compound  space group  case  method  result
Mo2Pd2Ge  P1  -  ML-DFT-r2SCAN  cohesive energy 4.89 eV/atom
Co2TaPdS6  P1  -  ML-r2SCAN+rVV10  absolute spin polarisation at the Fermi level 2.6 %
cubic MnRh$_4$S$_8$  No. 216  -  ML-DFT-r2SCAN  universal elastic anisotropy (A$_U$) 0.130
orthorhombic BeSe$_2$Zn  No. 33  300 K  ML-DFT-r2SCAN  four-phonon share of heat-carrying phonon scattering in per cent 7.1
La2MnCo3  P63/mmc  -  ML-DFT-r2SCAN  magnetization M 0.313 μB per atom
monoclinic AgGeTe$_3$  No. 11  -  ML-r2SCAN+rVV10  crystal density 6.31 g/cc
monoclinic CoSbSe$_4$  No. 12  -  ML-r2SCAN+rVV10 and r2SCAN  Fröhlich α (electrons) 0.338
rhombohedral Al$_2$KO$_3$  No. 166  -  ML-DFT-HSE06  predicted direct gap E$_g$,dir with spin-orbit coupling included 2.32 eV
Rb2Ac2HfGeSe8  P-1  -  ML-r2SCAN+rVV10 and r2SCAN  polaron effective mass m$_p$* (holes) 2.21 m₀
monoclinic Hf$_5$P$_{10}$U$_4$  No. 12  -  ML-DFT-r2SCAN  figure of merit ρλ along the optimal transport axis 26.8 ×10⁻¹⁶ Ω m²
tetragonal Al$_4$MgScSi$_4$  No. 123  -  ML-DFT-r2SCAN  real part of the dielectric function at 633 nm 3.9
bcc K(100) deposited on monoclinic LuNbO$_4$(010)  -  -  ML-r2SCAN+rVV10  minimum atom–atom distance between film and substrate 2.64 Å
cubic AlGa$_2$Tb  No. 225  -  ML-DFT-PBEsol  crystal density 7.22 g/cc
tetragonal F$_2$In$_2$O$_5$Ra$_3$  No. 139  -  ML-r2SCAN shifted to the HSE06 gap  optical absorption coefficient for vertical transitions at a wavelength of 589 nm 0.0 per μm
Mg2MnZn5Cu8Au2  Amm2  -  ML-DFT-r2SCAN  θ$_D$ 298 K
monoclinic Ba$_2$O$_6$PdZr  No. 14  -  ML-r2SCAN + SOC  CB spin splitting 0.0 meV